README: all listed values are machine-learned estimates of what the stated method would give and should not be cited as calculations or measurements. Some random noise has been added.

Our ML-predicted HSE06 estimate of the binding energy (drop in energy from two distant neutral defects to one neutral pair) for zinc-blende BAs containing Co substituting for B and Au substituting for B as nearest neighbours is 0.60 eV.
Based on ML-predicted HSE06, the complex binding energy (sum of the two neutral formation energies minus that of the neutral pair) for the first-neighbour pair formed by an adsorbed Ag atom and a single Te vacancy in monolayer MoTe2 is estimated at 2.01 eV.
Turning to the W_i defect and one C atom in an interstitial position on neighbouring sites in ZnS, the ML-predicted HSE06 pair binding energy (neutral charge states, negative if unbound) amounts to about 4.53 eV.
The binding energy that ML-predicted HSE06 assigns to Cu at an interstitial site as a nearest neighbour of H substituting for O in Sc2O3 (Ia-3) (remark: all defects neutral) is 2.82 eV.
For the binding energy (separated minus paired, all defects neutral) for a single P atom replacing O immediately neighbouring H on the O sublattice in Sc2O3, the ML-predicted HSE06 value is 0.38 eV.
The ML-predicted HSE06 functional places the pairwise binding energy for the S-on-O substitution and a single C interstitial side by side in wurtzite ZnO (remark: all defects neutral) at -0.2 eV.
The ML-predicted HSE06 number for the pairwise binding energy of the Pt_Zn substitutional defect immediately neighbouring the Fe-on-Zn substitution in zinc-blende ZnS (remark: all defects neutral) is 1.7 eV.
Using ML-predicted HSE06, we find that the defect-pair binding energy for the nearest-neighbour configuration of Sb at a site normally held by Te and one C atom in place of a host Te atom in ZnTe (remark: all defects neutral) is about 0.3 eV.
